Predictions of a model fitted to DFT for real and hypothetical materials (not first-principles results).

Calculations on Tm2HBrCl4 (P1, triclinic) with ML-r2SCAN+rVV10 and r2SCAN yield a highest polar longitudinal frequency of 1324 cm-1.

With ML-r2SCAN+U and HSE06, we obtain for Sc2ReO6 (P42/mnm) a highest polar longitudinal frequency of 807 cm-1.

Calculations on LaNiHSe2O9 (Pnma, orthorhombic) with ML-r2SCAN+U and HSE06 yield a highest polar longitudinal frequency of 3094 cm-1.

Calculations on MgZnTe2 (R3m, rhombohedral) with ML-r2SCAN+rVV10 and r2SCAN yield a highest polar longitudinal frequency of 300 cm-1.

Calculations on cesium tetrachloropalladate(II) (P4/mmm, tetragonal) with ML-r2SCAN+rVV10 and r2SCAN yield a highest polar longitudinal frequency of 325 cm-1.

With ML-r2SCAN and r2SCAN+rVV10, we obtain for Cs4Te3Se4 (C2/m, monoclinic) a highest polar longitudinal frequency of 225 cm-1.

With ML-DFT (r2SCAN), we obtain for LaCu2CN3 (I4/mmm) a highest polar longitudinal frequency of 2090 cm-1.

With ML-r2SCAN+rVV10 and r2SCAN, we obtain for NaHoSe2 (P63/mmc) a highest polar longitudinal frequency of 228 cm-1.

With ML-DFT (r2SCAN), we obtain for CaZn3O4 (P3m1) a highest polar longitudinal frequency of 613 cm-1.

Calculations on SrCoSi2O6 (C2/c, monoclinic) with ML-r2SCAN+U and HSE06 yield a highest polar longitudinal frequency of 1115 cm-1.

Calculations on ZnCdSi20S41 (Pmn21, orthorhombic) with ML-r2SCAN and r2SCAN+rVV10 yield a highest polar longitudinal frequency of 673 cm-1.

With ML-DFT (r2SCAN), we obtain for octalithium stannate (R-3, rhombohedral) a highest polar longitudinal frequency of 759 cm-1.

With ML-r2SCAN+rVV10 and HSE06, we obtain for TlFeTe2 (C2/m, monoclinic) a highest polar longitudinal frequency of 250 cm-1.

Calculations on LiAlSe2 (I-42d) with ML-DFT (r2SCAN) yield a highest polar longitudinal frequency of 427 cm-1.

With ML-r2SCAN+rVV10 and r2SCAN, we obtain for Ag2MgSiTe4 (I-4, tetragonal) a highest polar longitudinal frequency of 344 cm-1.

Calculations on Sr2PCl (R-3m, rhombohedral) with ML-DFT (r2SCAN) yield a highest polar longitudinal frequency of 297 cm-1.